Surrogate-model predictions

## bixbyite In2O3, Ag replacing In adjacent to a F interstitial defect
ML-predicted DFT-HSE06 results
binding energy (positive if they attract) (Ag_In(0) + F_i(0) → Ag_In–F_i(0)): 0.58 eV

## m-ZrO2, Ba replacing Zr adjacent to Nb replacing Zr
ML-predicted DFT-HSE06 results
binding energy (positive if they attract) (Ba_Zr(-2) + Nb_Zr(-1) → Ba_Zr–Nb_Zr(-3)): -0.23 eV

## Ge-I, Bi substitutional adjacent to a lattice vacancy
ML-DFT-HSE06 results
binding energy (positive if they attract) (Fermi level at the valence band's top): 1.16 eV

## zinc-blende GaAs, P replacing Ga adjacent to Ti replacing Ga
surrogate DFT-HSE06 results
binding energy (positive if they attract) (P_Ga(+2) + Ti_Ga(0) → P_Ga–Ti_Ga(+2)): 0.07 eV

## wurtzite GaN (P6_3mc), C replacing N adjacent to a Ni interstitial defect
ML-estimated DFT-HSE06 results
binding energy (positive if they attract) (Fermi level at the conduction band's bottom): 0.38 eV

## diamond cubic Si, Au substitutional adjacent to a H substitutional
surrogate DFT-HSE06 results
binding energy (positive if they attract) (Fermi level at the valence band's top): 1.53 eV

## rhombohedral LaAlO3, La vacancy adjacent to a La vacancy
ML-predicted DFT-HSE06 results
binding energy (positive if they attract) (Fermi level at the conduction band's bottom): -1.33 eV

## C (Fd-3m), Cd on C's site next to S on C's site
ML-predicted DFT-HSE06 results
binding energy (positive if they attract) (Cd_C(-1) + S_C(+2) → Cd_C–S_C(+1)): 3.9 eV

## HfO2 (Pca2_1), La replacing Hf adjacent to W replacing Hf
estimated DFT-HSE06 results
binding energy (positive if they attract) (La_Hf(-1) + W_Hf(-3) → La_Hf–W_Hf(-4)): -0.02 eV

## alpha-quartz SiO2 (P3221), Zr on Si's site next to interstitial N
surrogate DFT-HSE06 results
binding energy (positive if they attract) (Zr_Si(0) + N_i(0) → Zr_Si–N_i(0)): 0.42 eV

## 4H-SiC (P63mc), Al on Si's site next to Cl on C's site
surrogate DFT-HSE06 results
binding energy (positive if they attract) (between neutral defects): 3.68 eV

## zinc-blende GaSb (F-43m), Mg replacing Ga adjacent to a Sb vacancy
ML-estimated DFT-HSE06 results
binding energy (positive if they attract) (Mg_Ga(-1) + v_Sb(+1) → Mg_Ga–v_Sb(0)): 0.77 eV